Approximate values from a learned model for possibly hypothetical materials

We ran ML-r²SCAN+rVV10, quasi-harmonic to first order on InAl2BiSr2 in I-4m2 and found that its mean linear thermal expansion coefficient at 300 K from r2SCAN is 15.1 ppm/°C.
We ran ML-r²SCAN+rVV10 on Ba3GeBr2 in Immm and found that its bulk modulus is 24.0 GPa.
When an isolated Fe impurity in Se in Im-3m is calculated with ML-r2SCAN, the solution energy relative to the elemental solute is -0.56 eV.
When a chromium self-interstitial in SrAgCrSe3 in P2_1/m (at the allowed chemical potentials that minimize its formation energy) is calculated with ML-r²SCAN+rVV10 with HSE06 band edges (remark: further charges may be stable), the formation energy with the Fermi level at midgap is 2.64 eV.
We ran ML-r²SCAN+rVV10 on C15H14Ta4O in P2_1 and found that its ΔEf is -0.20 eV per atom.
When La2FePtN in P4/mmm is calculated with ML-r2SCAN, the plasma energy is 3.18 eV.
We ran ML-r2SCAN on the (001) surface of KNb3S3 in P21/m and found that its workfunction is 2.98 eV.
We ran ML-r2SCAN on MgPtZn in P-62m and found that its predicted band-gap energy is 0.00 eV.
When the HgxCd1−xS (x = 0.4375)–AlxGa1−xAs (x = 0.0625) heterointerface, pseudomorphic on AlAs0.3125P0.6875(001) is calculated with ML-HSE06 with spin–orbit coupling (remark: this method failed a lab check), the CBM of the second layer relative to the first layer is 1.15 eV.
When Au3Cu on amorphous ZrO2 is calculated with ML-r2SCAN (remark: a learned potential made the glass; this method failed a lab check), the effective workfunction Φ_eff is 4.61 eV.
When Ba3SrSnO6 in R-3c is calculated with ML-r²SCAN+rVV10, the ε(0) is 15.3.
When ZrMn6Ge6 in P-62m is calculated with ML-r2SCAN, the mean linear CTE at 300 K is 13.4 ppm/°C.
When Sr2Ge2Se5 in P2_1/c is calculated with ML-r²SCAN+rVV10, the ΔEf is -1.25 eV per atom.
We ran ML-r2SCAN on amorphous Y27.5Ta7.3Ti1.8O63.3 (remark: a learned potential made the glass) and found that its static dielectric constant is 19.9.
When NiW3 in I4_132 is calculated with ML-r2SCAN, the ΔEf is 0.08 eV per atom.
We ran ML-r2SCAN on Fr3(NH3)4F3 in P21 (remark: without LO-TO splitting) and found that its ω_max(Γ) is 3652 cm⁻¹.